CdInAsSe2S2 (I4)
functional: ML-r²SCAN+rVV10
average lattice thermal conductivity κ<sub>L</sub> at 300 K without isotope scattering (Boltzmann transport equation, r2SCAN): 1.38 W/m·K